crystal	symmetry	method	static ε_r
GeSSe	No. 12	ML-r²SCAN and r²SCAN+rVV10	8